Surrogate-model predictions

a film of Mo (110) on Cu₃TaSe₄ (110) was studied in ML-estimated r²SCAN+rVV10 (remark: this method failed a lab check: work of separation), where its work of separation W_sep equals 1.71 J m-2.

a film of LaMg₃ (100) on tetragonal HfO₂ (100) was studied in ML-estimated r²SCAN+rVV10 (remark: this method failed a lab check: work of separation), where its work of separation W_sep equals 1.68 J m-2.

Within ML-estimated r²SCAN+rVV10, a film of PrMg (100) on LaMg (100) is found to have a work of separation W_sep of 1.83 J m-2.

Within ML-estimated r²SCAN+rVV10, Pm-3m RuAl(100) on P-4m2 AlGaAs2(100) [zincblende (110)] (remark: this method failed a lab check: work of separation) is found to have a work of separation W_sep of 4.08 J m-2.

Within ML-estimated r²SCAN+rVV10, Fm-3m NbN(100) on R-3 Te4O9(0001) (remark: this method failed a lab check: work of separation) is found to have a work of separation W_sep of 1.56 J m-2.

a film of NbP (001) on Pr₂O₂Te (103) was studied in ML-estimated r²SCAN+rVV10 (remark: this method failed a lab check: work of separation), where its work of separation W_sep equals 2.11 J m-2.

the Sc (0001)/C-terminated WC (0001) interface was studied in ML-estimated r²SCAN+rVV10 (remark: this method has passed no lab check, and failed one on pairs that react), where its work of separation W_sep equals 7.85 J m-2.

Pm-3m PdCu3(100) on Cmc21 Ca3Ti2O7(100) was studied in ML-estimated r²SCAN+rVV10 (remark: this method failed a lab check: work of separation), where its work of separation W_sep equals 1.12 J m-2.

a film of Dy (101̄1) on LuPd (110) was studied in ML-estimated r²SCAN+rVV10, where its work of separation W_sep equals 2.2 J m-2.

Within ML-estimated r²SCAN+rVV10, Pm-3m FeCo(110) on R3m NiS(02-21) is found to have a work of separation W_sep of 2.8 J m-2.

a film of InSe (0001) (P6₃/mmc) on RbDyS₂ (0001) was studied in ML-estimated r²SCAN+rVV10, where its work of separation W_sep equals 0.24 J m-2.

Within ML-estimated r²SCAN+rVV10, Pm-3m Ti3AlN(100) on Pm-3m BaSnO3(100) (remark: this method failed a lab check: work of separation) is found to have a work of separation W_sep of 3.62 J m-2.